Estimates, from a fitted model

# ML-estimated formation enthalpy [eV/atom]; ML-estimated Debye temperature [K]; ML-estimated atomic volume [Å³]; ML-estimated modulus of compression [GPa]
NiRe -0.04 419 12.73 288
SiAg8Se6 -0.23 151 21.9 48.0
thulium phosphide -1.74 345 21.8 99
GdSi2ClO5 -3.26 432 14.24 83
CsZnF3 -2.86 272 17.15 43.3
Ni3Tl3Hf2S5 -0.88 198 20.0 50
aluminum difluoride -3.18 365 13.49 33.3
PbS3 -0.32 185 23.8 28.1
Al1.94Ga0.06O3 -3.45 981 8.68 242
KTe5Sb3 -0.30 156 33.9 26.2
Sm0.7Eu0.3CoO2.982 -2.58 463 10.78 180
samarium oxyfluoride -4.18 395 14.15 131
In3Sc5 -0.53 287 23.4 72
CaGeO2 -2.36 378 15.51 66
SrH2Br2O7 -0.84 278 13.74 32.4
Tm2Ru2O7 -2.52 457 11.65 200